Predictions of a model fitted to DFT for materials that may not exist.

1. La2O3(0001) (A-type sesquioxide structure)/Cr(110) interface: ML-r2SCAN+rVV10 with HSE06 band edges electron barrier height 1.09 eV
2. RbLi2Sc3O6 (P-3m1): ML-r2SCAN+rVV10 directionally averaged lattice thermal conductivity κl at 300 K for a monoisotopic composition (Peierls–Boltzmann equation, r2SCAN) 8.9 W/m-K
3. a-Mg21.5Si19O59.5: ML-r2SCAN with HSE06's shift (remark: a learned potential made the glass; this method failed a lab check) predicted Tauc gap 5.76 eV
4. Al2Ga2HgAs4S (P-1): ML-r2SCAN+rVV10 (remark: without LO-TO splitting) ω_max(Γ) 424 cm^-1
5. Mg4AuIn2 (I4/mmm): ML-DFT (r2SCAN) bulk elastic modulus 53 GPa
6. SrLi2CaLa2Pt2 (P-6): ML-DFT (r2SCAN) bulk elastic modulus 37.0 GPa
7. Cu2CoGeSe2S2 (Fmm2): ML-DFT (r2SCAN) static dielectric constant 13.0
8. a-Si24.2Zr12.5O43N20.3: ML-r2SCAN+rVV10 (remark: a learned potential made the glass) E 120 GPa
9. Ca15H19WO2S (P-1): ML-r2SCAN+rVV10 electron effective mass m* 1.85 m_e
10. SrPt2 (Fd-3m), (331) face: ML-DFT (r2SCAN) γ_surf 1.24 J m⁻²
11. WC-type ZrTe(10-11) contact to orthorhombic CaZrO3(010), lattice match 2: ML-r2SCAN+rVV10 with HSE06 band edges (remark: this method failed a lab check) electron barrier height 1.01 eV
12. Ca7Zr(GaO3)6 (R-3): ML-DFT (r2SCAN) electronic part of the relative permittivity (εel) 3.37
13. Pd(001) on B-ended ScB2(0001) (aluminium diboride structure): ML-r2SCAN+rVV10 (remark: this method failed a lab check) ideal work of separation (W_sep) 4.97 J m⁻²
14. amorphous iron-aluminum-boron-phosphorus (47 at.% Fe, 7 at.% Al, 27 at.% B and 19 at.% P): ML-DFT (r2SCAN) (remark: a learned potential made the glass; the modulus is about 15% above a fully relaxed glass's) E 179 GPa
15. amorphous gallium-silicon-antimony-selenium-sulfur (14 at.% Ga, 23 at.% Si, 7 at.% Sb, 6 at.% Se and 50 at.% S): ML-r2SCAN+D3 (remark: a learned potential made the glass) formation energy per atom -0.50 eV per atom
16. BeTe2 (Pnnm), (001) surface: ML-r2SCAN+rVV10 γ_surf 0.34 J m⁻²